- amorphous gallium-germanium-silicon-tellurium-selenium (10 at.% Ga, 30 at.% Ge, 7 at.% Si, 44 at.% Te and 9 at.% Se): ML-hybrid DFT (HSE06) (remark: a learned potential made the glass) estimated gap without tail states 1.50 eV
- amorphous Si55Sc45 oxynitride with 19% N: an ML model of a learned potential density 3.06 g/cm³